Surrogate-model predictions for possibly hypothetical materials (not first-principles results):

S4 Sn1 Sr3 in R-3m | ML-r2SCAN | average electron effective mass 0.42 m₀
calcium hydride chloride in P4/nmm | ML-r2SCAN+rVV10 (remark: without LO-TO splitting) | top zone-centre optical mode 1068 cm^-1
Hf0.58Ti0.35Si0.07Ox glass | ML-r2SCAN with HSE06's shift (remark: a learned potential made the glass; this method failed a lab check) | predicted optical gap E_opt from Tauc extrapolation 4.29 eV
Be16 Cu3 Mg1 Pd20(001) surface in P4/mmm | ML-RPBE | S adsorption energy (RPBE) -1.11 eV